| compound | symmetry | system | theory | change of the net moment by a vacancy [μB] |
|---|---|---|---|---|
| triclinic CaFe4(AsO4)2(SeO4)4 | P-1 | neutral Vac_O | ML-r²SCAN+rVV10 | 0.006 |
| orthorhombic LaPd6Au6 | Immm | neutral Vac_Au | ML-DFT-r2SCAN | 0.003 |
| trigonal Sr2GdO3 | P-3m1 | neutral Vac_O | ML-DFT-r2SCAN | 0.014 |
| orthorhombic ZnFe2GeN4 | Pmn21 | neutral Vac_N | ML-DFT-r2SCAN | 1.099 |
| orthorhombic SrThGe2O7 | Cmcm | neutral Vac_O | ML-DFT-r2SCAN | 0.000 |
| monoclinic ThHfNb2N4 | P2/m | neutral Vac_N | ML-DFT-r2SCAN | 0.002 |
| rhombohedral Li3YTe3 | R-3 | neutral Vac_Te | ML-r²SCAN+rVV10 | 0.001 |
| monoclinic AlTaO4 | P21/c | neutral Vac_O | ML-DFT-r2SCAN | 0.015 |
| hexagonal AlRhSn | P-62m | neutral Vac_Al | ML-DFT (LDA) | -0.003 |
| HfTi2Nb2W12Os2 | C2/m | neutral Nb vacancy | ML-DFT-r2SCAN | 0.002 |
| Ca2Bi2S5 | P-3m1 | neutral S vacancy | ML-r²SCAN+rVV10 | 0.000 |
| monoclinic Ba2CuAg3Ge2Se8 | C2/c | neutral Vac_Se | ML-DFT-r2SCAN | 0.000 |
| orthorhombic RaTa8O14 | Pbam | neutral Vac_O | ML-DFT-r2SCAN | 0.004 |
| tetragonal Gd3PdTl | I4/mcm | neutral Vac_Pd | ML-DFT-r2SCAN | 0.572 |
| orthorhombic ScWO4 | Pbcn | neutral Vac_O | ML-DFT-r2SCAN | 0.012 |
| rhombohedral GaGeSe | R-3m | neutral Vac_Se | ML-r²SCAN+D4 | 0.000 |